Estimated by a model fitted to DFT

| compound | theory | remark | result |
|---|---|---|---|
| film of SrSn(111) on β-Co(111) | estimated r²SCAN+rVV10 | - | work of separation per unit area 2.1 J m-2 |
| Fm-3m Li2Te(111) on I4/mcm TlSe(100) | estimated r²SCAN+rVV10 | - | work of separation per unit area 0.3 J m-2 |
| film of TiB(001) on IrO2(110) | estimated r²SCAN+rVV10 | - | work of separation per unit area 6.5 J m-2 |
| film of hexagonal GaN(0001)B on YOF(01-12) | estimated r²SCAN+rVV10 | - | work of separation per unit area 1.2 J m-2 |
| film of CdSnP2(100) on cubic CdS(100) | estimated r²SCAN+rVV10 | - | work of separation per unit area 1.8 J m-2 |
| film of VB(010) on PtSn(10-11) | estimated r²SCAN+rVV10 | - | work of separation per unit area 4 J m-2 |
| film of Pt(100) on Ti3B4(001) | estimated r²SCAN+rVV10 | - | work of separation per unit area 5.9 J m-2 |
| film of TaO2(100) on NbGa3(101) | estimated r²SCAN+rVV10 | - | work of separation per unit area 2 J m-2 |
| film of Fe3Al(100) on cubic SrZrO3(100) | estimated r²SCAN+rVV10 | this method failed a lab check: work of separation | work of separation per unit area 2.3 J m-2 |
| film of Sc3InN(110) on Li(100) | estimated r²SCAN+rVV10 | - | work of separation per unit area 1.6 J m-2 |
| film of Pd7Se2(10-1) on SrMoO4(001) | estimated r²SCAN+rVV10 | this method failed a lab check: work of separation | work of separation per unit area 0.8 J m-2 |
| Re(0001) deposited on La2O3(0001) | estimated r²SCAN+rVV10 | this method failed a lab check: a work of adhesion's change between two substrates | interface separation energy 1.4 J m-2 |
| film of Ru(0001) on ZrTe5(010) | estimated r²SCAN+rVV10 | - | work of separation per unit area 1.4 J m-2 |
| film of BaMoO3(111) on PbClF(001) | estimated r²SCAN+rVV10 | this method failed a lab check: work of separation | work of separation per unit area 1.1 J m-2 |
| Fm-3m PtSn2(110) on R-3c Ni3C(01-12) | estimated r²SCAN+rVV10 | - | work of separation per unit area 2.9 J m-2 |
| film of ZrTe(10-11) on Mo(110) | estimated r²SCAN+rVV10 | - | work of separation per unit area 3.4 J m-2 |
| film of MgAu(111) on YPt2(100) | estimated r²SCAN+rVV10 | - | work of separation per unit area 2.5 J m-2 |
| film of FeNi(101) on K2S(111) | estimated r²SCAN+rVV10 | this method failed a lab check: work of separation | work of separation per unit area 0.4 J m-2 |
| P6/mmm FeSn(20-21) on Pnma HfSi(210) | estimated r²SCAN+rVV10 | - | work of separation per unit area 2.3 J m-2 |
| film of CuS(0001) on Bi2Ru2O7(111) | estimated r²SCAN+rVV10 | - | work of separation per unit area 1.7 J m-2 |
| film of Nb2Se(100) on LaMg3(111) | estimated r²SCAN+rVV10 | - | work of separation per unit area 1.7 J m-2 |
| film of TaSi2(0001) on ZrTe3(001) | estimated r²SCAN+rVV10 | - | work of separation per unit area 1.4 J m-2 |
| F-43m CdS(111)A on R-3m UO2F2(0001) | estimated r²SCAN+rVV10 | - | work of separation per unit area 0.3 J m-2 |
| film of Re(10-11) on Cs2S(101) | estimated r²SCAN+rVV10 | this method failed a lab check: work of separation | work of separation per unit area 0.7 J m-2 |
| film of TbZn(110) on Ta2Te3(20-1) | estimated r²SCAN+rVV10 | - | work of separation per unit area 1.4 J m-2 |
| film of AgYTe2(001) on Ca2Ta2O7(110) | estimated r²SCAN+rVV10 | - | work of separation per unit area 0.6 J m-2 |
| CuZn(110) deposited on CaMoO4(001) | estimated r²SCAN+rVV10 | this method failed a lab check: a work of adhesion's change between two substrates | interface separation energy 0.5 J m-2 |
| film of TiAl3(101) on Nb5N6(10-12) | estimated r²SCAN+rVV10 | - | work of separation per unit area 3.4 J m-2 |
| I-4 Ni3P(101) on Pnma ThSe2(001) | estimated r²SCAN+rVV10 | this method failed a lab check: work of separation | work of separation per unit area 1.6 J m-2 |
| I4/mcm TiSb2(101) on Fm-3m PbTe(110) | estimated r²SCAN+rVV10 | this method failed a lab check: work of separation | work of separation per unit area 0.9 J m-2 |
| film of Tl(0001) on BaZrO3(100) | estimated r²SCAN+rVV10 | this method failed a lab check: work of separation | work of separation per unit area 0.6 J m-2 |
| P42/mnm MoO2(101) on P6/mmm LaCu2(10-10) | estimated r²SCAN+rVV10 | - | work of separation per unit area 3 J m-2 |